Rough figures, taken from calculations and perturbed at random

Task: estimate the approximate hybrid DFT (HSE06) result for an Y substitutional on Hf adjacent to an O monovacancy in monoclinic hafnium oxide.
Answer: pair binding energy (isolated defects minus complex) for EF at midgap 0.44 eV

Task: estimate the approximate hybrid DFT (HSE06) result for a Hf substitutional on Al adjacent to a Zn substitutional on Al in alpha-alumina in R-3c.
Answer: pair binding energy (isolated defects minus complex) for (Hf_Al-Zn_Al)[+] formed from Hf_Al[+] + Zn_Al[0] 0.48 eV